Surrogate-model predictions

Crystal & Functional & Remark & Work of separation per unit area [J/m²] \\
\hline
TlBiS$_{2}$(01-12)/RbTmS$_{2}$(10-11) & surrogate r²SCAN+rVV10 & - & 0.69 \\
ScAlN$_{2}$(010) [wurtzite (10-10)]/CaF$_{2}$(111) & surrogate r²SCAN+rVV10 & - & 1.03 \\
ZrNi$_{3}$(0001)/ErAuSn(110) & surrogate r²SCAN+rVV10 & this method failed a lab check: work of separation & 3.08 \\
YB$_{12}$(110)/RbH(110) & surrogate r²SCAN+rVV10 & this method failed a lab check: work of separation & 1.13 \\
Hf$_{5}$Si$_{3}$(0001)/VNi$_{3}$(101) & surrogate r²SCAN+rVV10 & - & 4.84 \\
GaP(110)/CaTe(100) & surrogate r²SCAN+rVV10 & - & 0.32 \\
MnGa(001)/PtSe$_{2}$(0001) & surrogate r²SCAN+rVV10 & - & 1.93 \\
SrSn(010)/Au(111) & surrogate r²SCAN+rVV10 & - & 1.55 \\